Estimates for ideal, clean interfaces

orthorhombic Ag₂SiO₃ (001) covered by monoclinic TaAs₂ (10-1) / estimated r2SCAN+rVV10 (remark: this method failed a lab check: work of separation) / work of interfacial separation: 1.4 J/m^2
cubic VIr₃ (100) covered by cubic Rh₂P (110) / estimated r2SCAN+rVV10 / work of interfacial separation: 4.9 J/m^2
P63/m Nb3S4(10-10) on Fm-3m Ca(111) / estimated r2SCAN+rVV10 / work of interfacial separation: 1.9 J/m^2
orthorhombic Au₂O₃ (110) covered by orthorhombic ZrPtGe (100) / estimated r2SCAN+rVV10 (remark: this method failed a lab check: work of separation) / work of interfacial separation: 6.4 J/m^2